compound, space group, case, method, remark, result
Sc4FePd2, No. 166, -, ML-DFT-r2SCAN, -, figure of merit ρ0λ 19.6 ×10⁻¹⁶ Ω m²
Mn2Pd5SiC2, No. 127, -, ML-DFT-r2SCAN, -, DOS at the Fermi level 0.342 per eV per atom
Ba2SrUO6, No. 9, at 300 K, ML-DFT-r2SCAN, -, frequency below which phonons contribute 50% of κL 39.1 cm⁻¹
stannous fluoride, No. 72, "neutral V_F center, F-rich", ML-r²SCAN+rVV10, -, unrelaxed defect formation energy 5.2 eV
Ti2Cu13Mo2Se16S, No. 111, -, ML-DFT-r2SCAN, -, spectral reflectance R(λ) at 550 nm 32.9 %
Sr2Ge3S8, C2/m, -, ML-r²SCAN shifted to the HSE06 gap, -, real refractive index (589 nm) 2.51
Y3MgO, Pm-3m, -, ML-DFT-r2SCAN, -, spectral reflectance R(λ) at 633 nm 51.9 %
LiCd2InS4, No. 173, -, ML-r²SCAN shifted to the HSE06 gap, -, refractive index for 589 nm light polarised parallel to the c-axis 2.34
YZn4Ga13Pd, No. 123, -, ML-DFT-r2SCAN, -, interband imaginary permittivity ε″ at 3 eV 13.0
Cu2CoGaS4, No. 155, -, ML-r²SCAN+rVV10 and r²SCAN, -, electron polaron binding energy 5 meV
PdB, No. 166, -, ML-DFT-r2SCAN, -, interband imaginary permittivity ε″ at 1.25 eV 20.8
Sc2Pt4ZnGa3, No. 115, -, ML-DFT-r2SCAN, -, interband imaginary permittivity ε″ at 0.75 eV 50.4
Cu3TaTe4, P-43m, W on Ta's site, ML-DFT-HSE06, further charges may be stable, E_CBM - E(0/-) 0.20 eV
Nd2Y2Cr3S3O24, No. 84, "O_i center, in the growth that favours it most", ML-r²SCAN with HSE06 band edges, further charges may be stable, "E_f(q = +1, EF = E_VBM) 1.07 eV"
Fe(BrO3)3, No. 8, -, ML-DFT-r2SCAN, -, vibrational free energy at 1000 K -250 meV per atom
Se2ScAu3Al4, P-4m2, -, ML-DFT-r2SCAN, -, real permittivity ε′ at 633 nm 0.6